compound	space group	system	method	work function [eV]
ScVB4	P6/mmm	(10-12) surface	ML-r²SCAN	4.19